{"formula": "RbBa3Pu2O9", "sg": "Cm", "xc": "ML-r2SCAN", "effective mass of electrons [m_e]": 15.3}
{"formula": "potassium barium antimonide KBaSb", "sg": "P63/mmc", "xc": "ML-r2SCAN+rVV10", "effective mass of electrons [m_e]": 0.36}
{"formula": "C12H11IO4S", "sg": "P-1", "xc": "ML-r2SCAN+rVV10", "effective mass of electrons [m_e]": 5.8}
{"formula": "rubidium lead oxide Rb4PbO4", "sg": "P21/c", "xc": "ML-r2SCAN+rVV10", "effective mass of electrons [m_e]": 0.51}
{"formula": "SrBi2Te4", "sg": "R-3m", "xc": "ML-r2SCAN", "effective mass of electrons [m_e]": 0.215}
{"formula": "Ag3RhF6", "sg": "P6322", "xc": "ML-r2SCAN", "effective mass of electrons [m_e]": 0.56}
{"formula": "C10H10SeO5S", "sg": "P-1", "xc": "ML-r2SCAN+rVV10", "effective mass of electrons [m_e]": 5.4}
{"formula": "C12H10Cl2N6S2Cd", "sg": "C2/c", "xc": "ML-r2SCAN+rVV10", "effective mass of electrons [m_e]": 5.7}
{"formula": "Hf7ZrBe7ZnO24", "sg": "P213", "xc": "ML-r2SCAN+U", "effective mass of electrons [m_e]": 3.7}
{"formula": "Na6Al2Si2Te12As11", "sg": "P-1", "xc": "ML-r2SCAN+rVV10", "effective mass of electrons [m_e]": 1.40}
{"formula": "SnS2Ru2F8", "sg": "P21/c", "xc": "ML-r2SCAN+rVV10", "effective mass of electrons [m_e]": 9.2}
{"formula": "K5Mn2V5F24", "sg": "P4/mnc", "xc": "ML-r2SCAN+U", "effective mass of electrons [m_e]": 27.3}